Approximate values from a learned model (not simulated directly)

Calculations on SnRhAs2 (Cmcm) with ML-r2SCAN+rVV10 yield a longitudinal sound speed of 4.5 km/s. Calculations on Cu6LaCa2 (P6/mmm) with ML-r2SCAN yield a hydrostatic bulk modulus of 59 GPa. With ML-r2SCAN+rVV10 with HSE06 band edges, we obtain for the hexagonal GaN(11-20)/GaAs(100) heterointerface a conduction offset (film less substrate) of 0.5 eV. With ML-r2SCAN+rVV10, we obtain for a neutral O vacancy in Te3SO8 (P-1) (O-rich) a change of net moment of 0.0 μB. Calculations on Na3YC3S9 (I4/m) with ML-r2SCAN yield a strongest infrared line of 1146 cm-1. Calculations on Zn4AgBa2Si3 (P-4m2) with ML-r2SCAN yield a reflectance (550 nm) of 52 %. With ML-r2SCAN, we obtain for AgZr6As2 (P-62m) a resistivity times mean free path of 17 ×10⁻¹⁶ Ω m². Calculations on Ga2BaSb2O7 (R32) with ML-r2SCAN + spin-orbit coupling yield a valence spin splitting of 0.1 meV.